# Output of a DFT surrogate for possibly hypothetical materials

Compound, Functional, Interface energy [J/m²]
IrSi on top of AlGaSb2(001), ML-DFT (r2SCAN), 0.90
WB on top of ZnSe(110), ML-DFT (r2SCAN), 2.10
TiAl on top of SiGe(001), ML-DFT (r2SCAN), 0.41
TiZn3 on top of Ge(111), ML-DFT (r2SCAN), 0.58
MgRh on top of BP(001), ML-DFT (r2SCAN), 0.62
ScCu on top of AlGaN2(000-1), ML-DFT (r2SCAN), -0.85
GdB6 on top of Si(110), ML-DFT (r2SCAN), 1.34
ScSn2 on top of SiGe(110), ML-DFT (r2SCAN), 0.44
Ni2Ge on top of ZnS(001), ML-DFT (r2SCAN), 1.31
CoAl on Ga2AsSb(001), ML-DFT (r2SCAN), 1.34
MoNi4 on top of 6H-SiC(000-1), ML-DFT (r2SCAN), 1.24
ErAs on AlGaSb2(110), ML-DFT (r2SCAN), 0.73
La3In on top of Ga2AsP(110), ML-DFT (r2SCAN), -2.04
Pd on top of 3C-SiC(001), ML-DFT (r2SCAN), -0.37
Fe3Si on top of 4H-SiC(0001), ML-DFT (r2SCAN), 2.89
PtSn on top of InAlAs2(001), ML-DFT (r2SCAN), 0.79
TiRu on top of 3C-SiC(110), ML-DFT (r2SCAN), 2.06
IrGe on α-Ga2O3(11-20), ML-DFT (r2SCAN), 1.50
TiNi2Ga on SiGe(110), ML-DFT (r2SCAN), 0.53
VPt on top of AlP(110), ML-DFT (r2SCAN), 0.84
TiPt3 on 3C-SiC(110), ML-DFT (r2SCAN), 1.47
Hf5Ge3 on top of AlGaN2(0001), ML-DFT (r2SCAN), 0.69
YCu5 on top of 3C-SiC(110), ML-DFT (r2SCAN), 1.83
Nb6C5 on α-Ga2O3(11-20), ML-DFT (r2SCAN), -0.51
Ga on In2AsP(110), ML-DFT (r2SCAN), 0.48
Ta2Co on top of AlGaN2(000-1), ML-DFT (r2SCAN), 0.99
BaGe on top of AlGaSb2(110), ML-DFT (r2SCAN), -0.30
WNi4 on top of InGaP2(110), ML-DFT (r2SCAN), 0.30
TiGe2 on top of ZnSe(110), ML-DFT (r2SCAN), 0.82
Nb3Rh on top of AlN(000-1), ML-DFT (r2SCAN), 2.36
VP on top of GaP(001), ML-DFT (r2SCAN), 1.53
Ru2Si on top of GaAs(001), ML-DFT (r2SCAN), 1.13